# Machine-learning estimates for real and hypothetical materials (not calculations)

| crystal | symmetry | theory | result |
|---|---|---|---|
| Y$_7$CoSe$_5$ | Cmmm | ML-r2SCAN+U+rVV10 | bulk elastic modulus 72 GPa |
| Eu$_{36}$Cu$_3$AgRh$_{15}$ | P2/m | ML-r2SCAN meta-GGA | Drude plasma energy ħΩ_p 1.29 eV |